compound, space group, system, theory, remark, result
V3Ni6Al, P21/m, "Ni and Al on each other's sites, charge: 0", ML-r²SCAN, -, defect formation energy E_form of a closely spaced antisite pair 0.3 eV
Ca27Mn4SnO32, Cmmm, -, ML-PBEsol+U, -, ε(0) 17
a-Mg19.5Si16.6Sc4.5O59.4, -, -, an ML model of a learned potential, -, specific mass 2.8 g/cm3
a-SiAsS (atomic ratio Si:As:S = 13:54:33), -, -, ML-r2SCAN+rVV10, a learned potential made the glass, gravimetric density 3.4 g/cm3
Sb4Ta2O11, P-6m2, "antimony–tantalum anti-site defect pair, charge: 0", ML-r²SCAN, -, defect formation energy E_form of a closely spaced antisite pair 1.7 eV
a-GeAsSbSe (atomic ratio Ge:As:Sb:Se = 16:6:18:60), -, -, ML-r2SCAN with HSE06's shift, a learned potential made the glass; this method failed a lab check, estimated Tauc gap energy ET 1.5 eV
Ta3Sb3SeS, P4/mmm, -, "ML-r2SCAN+rVV10, from the Fermi surface", -, mean free-carrier plasma frequency ωpl 3.7 eV
TiAl3 on AlAs (001), -, -, ML-r2SCAN with HSE06 band edges, this method failed a lab check, n-type barrier height 0.7 eV
CuScSeTe, C2/m, T = 300 K, ML-r²SCAN, -, phonon thermal conductivity of the isotopically pure crystal 2.8 W/mK
K on GaN (0001), -, -, ML-r2SCAN with HSE06 band edges, this method failed a lab check, n-type barrier height 0.0 eV
Zr3Rh4Sb2As2, I-42m, -, ML-r²SCAN, -, bulk modulus B0 141 GPa
C7H16N2O4, P21, -, ML-HSE, -, estimated band gap 6.7 eV
LiSn2O3(OH)3, P1, -, ML-r2SCAN+U, -, bulk modulus B0 85 GPa
Nb8W2Mo, C2/m, -, ML-r²SCAN, -, shear elastic modulus 46 GPa
TiAl(101) on NaCl(001) (rock salt structure), -, -, ML-r2SCAN+rVV10, this method failed a lab check, ideal work of separation (W_sep) 0.3 J m-2
elemental silicon, I41/amd, single ruthenium impurity atom, ML-r²SCAN, -, solution energy E_sol (elemental solute reference) -0.4 eV